Neural-network predictions for materials that may not exist (not simulated directly)

Calculations on trigonal B₂CoLa₃O₉ (P3̄m1, No. 164) with ML-r2SCAN+U yield a hole effective mass mh* of 3.9 m_0.

With ML-r2SCAN+rVV10, we obtain for amorphous Mg45Ti39Si16 oxide (remark: a learned potential made the glass) a ΔE_form of -3.13 eV per atom.

Calculations on monoclinic Ag₂Cl₈FrLi₄ (C2, No. 5) with ML-DD-r2SCANH with spin-orbit coupling yield an estimated energy band gap of 2.02 eV.

Calculations on OZr on amorphous Al2O3 with ML-r2SCAN (remark: a learned potential made the glass; this method failed a lab check) yield an effective metal work function of 3.71 eV.

With ML-HSE06, we obtain for antisite As on the Sn sublattice in tetragonal As₂BeSn (I4̄2d, No. 122) (remark: further charges may be stable) a trap level Et − Ev (0/1-) of 1.07 eV.

With ML-LDA, we obtain for monoclinic HfZn(111̄) surface (Cm, No. 8) a specific surface energy of 2.01 J/m².

Calculations on rhombohedral AlInTe₂ (R3m, No. 160) with ML-r2SCAN and HSE06 yield an ε(0) of 9.7.

Calculations on SrAl2 (Fd-3m) with ML-r2SCAN yield an electrical resistivity at 300 K of 17.2 micro-ohm cm.

Calculations on orthorhombic AsBiO₆Zn₂(130) surface (Cmcm, No. 63) with ML-RPBE yield a ΔE_ads(CO) at the RPBE level of -0.24 eV.

Calculations on melt-quenched amorphous Si₂₆.₇Mg₁₂.₆O₅₀.₄N₁₀.₃ with ML-r2SCAN (remark: a learned potential made the glass) yield a static dielectric constant of 6.71.

With ML-HSE06 + spin-orbit coupling, we obtain for the Zn₀.₈₇₅Mg₀.₁₂₅S–Al₀.₄₃₇₅Ga₀.₅₆₂₅As heterointerface, pseudomorphic on In₀.₁₂₅Ga₀.₈₇₅P(001) (remark: this method failed a lab check) a VBO (Zn₀.₈₇₅Mg₀.₁₂₅S relative to Al₀.₄₃₇₅Ga₀.₅₆₂₅As) of -1.62 eV.

With ML-r2SCAN, we obtain for monoclinic C₁₆H₁₄BaO₈ (P2/c, No. 13) a high-frequency dielectric constant ε∞ (r2SCAN) of 2.84.

With ML-r2SCAN+rVV10 and HSE06, we obtain for orthorhombic Cs₂₁F₄₄PtSb₇ (Pbam, No. 55) an ε(0) of 7.9.

With ML-r2SCAN, we obtain for Sb on amorphous Al2O3 (remark: a learned potential made the glass) a work per unit area to separate the interface without relaxation of 0.23 J/m².

Calculations on triclinic K₃N₉NaO₄₁U₆ (P1, No. 1) with ML-r2SCAN yield an estimated energy band gap of 1.81 eV.

With ML-r2SCAN with HSE06's shift, we obtain for amorphous Zr52Cu48 oxide (remark: a learned potential made the glass; this method failed a lab check) an estimated band gap energy by the Tauc method of 4.06 eV.

Calculations on a two-layer SrB₂Se₆ slab with ML-r2SCAN+rVV10 (remark: this method failed a lab check) yield a work of separation of 0.353 J/m².

With ML-r2SCAN+rVV10 and HSE06, we obtain for Sc(OH)2Cl (Pnma) an ε(0) of 9.6.

Calculations on La3Sn7 on AlN(000-1) with ML-r2SCAN yield an interfacial energy per unit area (γ_int) of 1.45 J/m².

With an ML model of a dielectric-dependent hybrid + spin-orbit coupling, we obtain for the Ba₀.₅Sr₀.₅HfO₃–potassium tantalate heterointerface, pseudomorphic on CaZrO₃(001) (remark: this method failed a lab check) a VBO (Ba₀.₅Sr₀.₅HfO₃ relative to KTaO₃) of -0.21 eV.

Calculations on a chromium(110) coating on zirconium monosilicide (111) with ML-r2SCAN+rVV10 (remark: this method failed a lab check) yield a work of separation of 3.58 J/m².

With ML-r2SCAN, we obtain for orthorhombic Ge₃InNi₄Sr₂ (Cmcm, No. 63) a formation energy per atom of -0.42 eV per atom.

With ML-r2SCAN, we obtain for orthorhombic As₁₀Be₃MgSi₃ (Cmme, No. 67) an αV/3 at 300 K of 6.8 ×10⁻⁶ K⁻¹.

Calculations on interstitial Al in Ra3AlF9 (Pnma) with ML-r2SCAN with HSE06 band edges (remark: further charges may be stable) yield a trap level Et − Ev (0/1-) of 7.14 eV.

With ML-r2SCAN with HSE06 band edges, we obtain for YRh5 on 6H-SiC(000-1) (remark: this method failed a lab check) an Ec − EF at the interface of 0.92 eV.

With ML-r2SCAN+U+rVV10, we obtain for BaSr2CrO5 (P-3c1) an elastic shear modulus of 53 GPa.

With ML-r2SCAN, we obtain for the As–Se exchange defect in orthorhombic AsSeTa (Immm, No. 71) (charge: 0) a ΔE for site exchange of a nearby atom pair of 0.71 eV.

With ML-r2SCAN, we obtain for amorphous SiO2/HfO2 with an oxide layer of 50% Dy and 50% Li, at 3.6×10¹⁴ cations/cm² (remark: a learned potential made the glass; this method failed a lab check; the HfO2 is largely crystalline) a Vt shift of -0.677 V.

Calculations on rhombohedral Ag₂CsF₆FrK₆(112̄0) surface (R3̄, No. 148) (from the bulk band edges) with ML-r2SCAN yield a valence band maximum below the vacuum level of 2.65 eV.

Calculations on Ba2HgP (Fm-3m) with ML-r2SCAN yield a compression modulus of 33.8 GPa.

Calculations on YNbCo (I4/mmm) with ML-r2SCAN yield an estimated energy band gap of 0.00 eV.

With ML-r2SCAN+rVV10, we obtain for melt-quenched amorphous germanium-arsenic-selenium (24 at.% Ge, 18 at.% As and 58 at.% Se) (remark: a learned potential made the glass) a density ρ of 4.32 g/cc.